Surrogate-model predictions

ML-hybrid DFT (HSE06) run on wurtzite GaN (P63mc), vacancy of N next to interstitial F (remark: shallow levels aren't counted) finished: E(+2/0) - E_VBM = 1.19 eV
estimated hybrid DFT (HSE06) run on monoclinic ZrO2, In replacing Zr paired with Ta replacing Zr (In_Zr–Ta_Zr) (remark: shallow levels aren't counted) finished: E(0/-1) - E_VBM = 4.79 eV
ML-estimated hybrid DFT (HSE06) run on theta-Al2O3, Fe replacing Al paired with Lu replacing Al (Fe_Al–Lu_Al) finished: binding energy Eb (positive if bound) for (Fe_Al–Lu_Al)′′ from Fe_Al′′ + Lu_Al× = 0.31 eV
ML-hybrid DFT (HSE06) run on bixbyite In2O3 (Ia-3, cubic), Ba replacing In paired with the F interstitial (Ba_In–F_i) finished: binding energy Eb (positive if bound) for (Ba_In–F_i)′′ from Ba_In′ + F_i′ = 0.21 eV
ML-hybrid DFT (HSE06) run on hexagonal SiC (P6_3mc, hexagonal), vacancy-mediated Bi diffusion on the C sublattice, 4H, neutral charge state finished: migration barrier = 5.38 eV
estimated hybrid DFT (HSE06) run on Ge, substitutional Zn paired with a single vacancy (Zn_Ge–V_Ge) finished: binding energy Eb (positive if bound) for EF = Ev + Eg/2 = 0.74 eV
estimated hybrid DFT (HSE06) run on Si, substitutional Be paired with the Cr interstitial (Be_Si–Cr_i) (remark: shallow levels aren't counted) finished: E_CBM - E(0/-1) = 0.68 eV
estimated DFT (r2SCAN) run on Al, vacancy-mediated P diffusion on the Al sublattice finished: migration barrier = 0.88 eV
estimated hybrid DFT (HSE06) run on α-quartz SiO2 (P3221), N on O's site next to Y on Si's site (remark: shallow levels aren't counted) finished: E(+1/0) - E_VBM = 1.99 eV
surrogate hybrid DFT (HSE06) run on tetragonal TiSrO3 (I4/mcm, tetragonal), As replacing O paired with Fe replacing Sr (As_O–Fe_Sr) finished: binding energy Eb (positive if bound) for neutral pair from neutral constituents = 0.98 eV
ML-predicted hybrid DFT (HSE06) run on molybdenite (MoS2) (P6_3/mmc, hexagonal), Se replacing S paired with Zr replacing Mo (Se_S–Zr_Mo) finished: binding energy Eb (positive if bound) for n-type limit, EF = Ec = -0.06 eV
estimated hybrid DFT (HSE06) run on anatase TiO2 (I41/amd), Sr on Ti's site next to a vacancy of O (remark: shallow levels aren't counted) finished: E(+2/0) - E_VBM = 1.21 eV
surrogate hybrid DFT (HSE06) run on alpha-quartz GeO2, Ag replacing Ge paired with Te replacing O (Ag_Ge–Te_O) (remark: shallow levels aren't counted) finished: E_CBM - E(-1/-2) = 1.4 eV
surrogate hybrid DFT (HSE06) run on hexagonal La2O3, Ca replacing La paired with Sn replacing La (Ca_La–Sn_La) finished: binding energy Eb (positive if bound) for (Ca_La–Sn_La)′′′′ from Ca_La′ + Sn_La′′′ = -0.18 eV
ML-hybrid DFT (HSE06) run on cubic CeO2, Ge on Ce's site next to interstitial Li finished: binding energy Eb (positive if bound) for (Ge_Ce–Li_i)•• from Ge_Ce• + Li_i• = 0.45 eV
ML-predicted hybrid DFT (HSE06) run on baddeleyite-type HfO2, C replacing Hf paired with Ca replacing Hf (C_Hf–Ca_Hf) finished: binding energy Eb (positive if bound) for EF = Ev + Eg/2 = 0.84 eV